Machine-learning estimates, not calculations

compound  functional  remark  work of separation [J/m²]
P63/mmc Ru2B3(10-10) on Fm-3m LaS(100)  estimated r2SCAN+rVV10  -  2.3
L12 CuAu₃ (100) on top of orthorhombic Ir₂Si (100)  estimated r2SCAN+rVV10  -  3.6
Nb (110)/B-terminated ReB₂ (0001) (rhenium diboride type)  estimated r2SCAN+rVV10  this method has passed no lab check, and failed one on pairs that react  4.8
fcc Th (110) on top of MAX-phase V₂GaC (101̄0)  estimated r2SCAN+rVV10  -  2.5
half-Heusler NbFeSb (110) on top of tetragonal AgInS₂ (101)  estimated r2SCAN+rVV10  -  1.7
hexagonal Ti (101̄1) on top of hexagonal MnSb (101̄1)  estimated r2SCAN+rVV10  -  3.5
1T'-MoTe₂ (001) on top of tetragonal NbTe₄ (100)  estimated r2SCAN+rVV10  -  0.3
fcc Au (111) on top of cubic RbCl (100)  estimated r2SCAN+rVV10  this method failed a lab check: work of separation  0.4
Fm-3m Ni(100) on P21212 Pd7Se4(010)  estimated r2SCAN+rVV10  -  2.9
rhombohedral LaAlO₃ (101̄4) on top of cubic Y₂O₃ (110)  estimated r2SCAN+rVV10  -  1.7
cubic CoGa (111) on top of cubic MgAu (111)  estimated r2SCAN+rVV10  -  2.7
cubic LaNi₂ (110) on top of C15 MgCu₂ (110)  estimated r2SCAN+rVV10  -  3.1